Learned estimates of DFT results for materials that may not exist (not calculations):

Crystal & Space group & Case & Functional & Result \\
\hline
Na2Ca4O10 & P2_1/c, No. 14 & at 300 kelvin & ML-DFT (r2SCAN) & lattice contribution to thermal conductivity in the isotopically pure limit 2.92 W m-1 K-1 \\
Ga2InF9 & P321, No. 150 & at 300 kelvin & ML-DFT (r2SCAN) & lattice contribution to thermal conductivity in the isotopically pure limit 3.8 W m-1 K-1 \\
Ba3O4 & Pmc2_1, No. 26 & at 300 kelvin & ML-r2SCAN+U & lattice contribution to thermal conductivity in the isotopically pure limit 1.18 W m-1 K-1 \\
Na8GeO6 & P31m, No. 157 & - & ML-DFT (r2SCAN) & κL (avg., isotopically pure, 300 K, r2SCAN-BTE) 2.76 W m-1 K-1 \\
Ba2BiRuO6 & Pnn2 & temperature: 300 & ML-DFT (r2SCAN) & κL (avg., isotopically pure, 300 K, r2SCAN-BTE) 1.24 W m-1 K-1 \\
Ba7GdNi14Cl45 & Cmce & - & ML-DFT (r2SCAN) & κL (avg., isotopically pure, 300 K, r2SCAN-BTE) 0.77 W m-1 K-1 \\
K2OsO4 (potassium osmate(VI)) & P-31m, No. 162 & - & ML-r2SCAN+rVV10 & κL (avg., isotopically pure, 300 K, r2SCAN-BTE) 1.14 W m-1 K-1 \\
Cs2GeAs2 & Ibam & - & ML-DFT (r2SCAN) & κL (avg., isotopically pure, 300 K, r2SCAN-BTE) 0.86 W m-1 K-1 \\
Sn3MgCa2Se9 & P1, No. 1 & at 300 kelvin & ML-r2SCAN+rVV10 & lattice contribution to thermal conductivity in the isotopically pure limit 0.55 W m-1 K-1 \\
NiSO4 (nickel sulphate) & P2/c, No. 13 & at 300 kelvin & ML-DFT (r2SCAN) & lattice contribution to thermal conductivity in the isotopically pure limit 6.1 W m-1 K-1 \\
HgFe2P2O8 & P-1, No. 2 & at 300 kelvin & ML-r2SCAN+U & lattice contribution to thermal conductivity in the isotopically pure limit 2.29 W m-1 K-1 \\
Ac2MgSnO6 & R-3 & - & ML-DFT (r2SCAN) & κL (avg., isotopically pure, 300 K, r2SCAN-BTE) 2.20 W m-1 K-1 \\
HgLa2BaS5 & I4/mcm, No. 140 & - & ML-DFT (r2SCAN) & κL (avg., isotopically pure, 300 K, r2SCAN-BTE) 0.88 W m-1 K-1 \\
FeRbP3O9 & P1, No. 1 & at 300 kelvin & ML-r2SCAN+U & lattice contribution to thermal conductivity in the isotopically pure limit 1.32 W m-1 K-1 \\
AlGeSe3 & R-3, No. 148 & temperature: 300 & ML-r2SCAN+D4 & κL (avg., isotopically pure, 300 K, r2SCAN-BTE) 6.9 W m-1 K-1 \\
CaGe6C8 & Imm2 & at 300 K & ML-DFT (r2SCAN) & lattice contribution to thermal conductivity in the isotopically pure limit 12.0 W m-1 K-1 \\
TlGaCuGeO4 & C2/m & at 300 K & ML-DFT (r2SCAN) & lattice contribution to thermal conductivity in the isotopically pure limit 2.41 W m-1 K-1 \\
Sr2DyBiO6 & P42nm & at 300 K & ML-DFT (r2SCAN) & lattice contribution to thermal conductivity in the isotopically pure limit 2.67 W m-1 K-1 \\
zircon-type thorium orthosilicate & - & at 300 kelvin & ML-DFT (r2SCAN) & lattice contribution to thermal conductivity in the isotopically pure limit 15.5 W m-1 K-1 \\
CaFeO5As & P2_12_12_1, No. 19 & at 300 kelvin & ML-r2SCAN+U & lattice contribution to thermal conductivity in the isotopically pure limit 2.05 W m-1 K-1 \\
SrCN2 & R-3m & - & ML-r2SCAN+rVV10 & κL (avg., isotopically pure, 300 K, r2SCAN-BTE) 7.8 W m-1 K-1 \\
Na3AlO3 & P-1 & at 300 K & ML-r2SCAN+U & lattice contribution to thermal conductivity in the isotopically pure limit 2.99 W m-1 K-1 \\
AuCr2Mn2LiS6 & P312, No. 149 & - & ML-DFT (r2SCAN) & κL (avg., isotopically pure, 300 K, r2SCAN-BTE) 2.95 W m-1 K-1 \\
In2Sr3As4 & C2/c, No. 15 & at 300 kelvin & ML-r2SCAN+rVV10 & lattice contribution to thermal conductivity in the isotopically pure limit 1.27 W m-1 K-1 \\